Estimates, from a fitted model

# ML-estimated high-frequency dielectric constant; ML-estimated volume per atom [Å³]; ML-estimated Debye temperature θ_D [K]; ML-estimated bulk modulus K [GPa]
Na2Ge8O17 2.95 12.4 429 88
KTlS2O8 2.83 14.0 261 29.0
Fe4Zn2GdP16 16.6 14.9 599 127
SnTl2BaS4 6.3 28 165 25.2
Cd0.91Zn0.09O 5.1 12.9 342 146
Ga0.6Si3N3.4 4.57 11.4 793 176
Ge2Bi2S4Se 13.5 24 209 41.0
CSe 4.32 26 123 6.6
FeTlO2 5.7 15.9 245 66
HgCuAgGeS4 7.9 21 232 66
MnAl2I6O (space group P21/c) 3.81 37 117 11.8
Cr2Cd3HgSe7 8.7 24 183 54
Co2Ti3O8 5.1 10.8 571 170
CdFe2S4 7.8 21 259 49.3
Sr0.1Ca0.9F2 2.07 13.8 483 81
palladium(I) chloride (PdCl) 6.9 20 171 35.2
SnCs2S3 3.71 36 138 15.7
CdSm2S4 5.6 26 239 71
Cr2Fe0.9Cu0.1S4 11.8 17.7 379 84
Fe2SiSe5 10.6 22 233 48.7
AlCa3P3 7.5 23 404 57
SrAs2O6 3.18 12.4 492 114
SnNi2O4 4.15 10.8 494 189
Ho1.98Sm0.02O3 3.56 14.9 388 149
V4CeO12 4.33 14.2 349 55
MgRbH3N2 2.76 13.0 347 28.4
sodium tetrathiotantalate (Na3TaS4) 4.16 23 215 23.9
KI0.85Cl0.15 (space group Pm-3m) 2.64 42 140 13.2
Fe12Mg2Sr2O22 (space group R-3m) 4.94 11.4 505 157
ErSbSI5Cl 5.5 37 118 14.8
C3Cl25RbW6 4.09 25 153 15.0
Nd0.6Y0.4PO4 3.19 12.3 499 131